{"compound": "LaRuPtGe2", "space_group": "P4/nmm", "method": "ML-r2SCAN", "Drude plasma frequency [eV]": 3.8}
{"compound": "monoclinic NbHfAcN3", "space_group": "Pm", "method": "ML-r2SCAN", "Drude plasma frequency [eV]": 2.8}
{"compound": "trigonal CBi2", "space_group": "P-3", "method": "ML-r2SCAN", "Drude plasma frequency [eV]": 4.2}
{"compound": "cubic RhNi28TiSc2", "space_group": "Pm-3", "method": "ML-r2SCAN", "Drude plasma frequency [eV]": 3.1}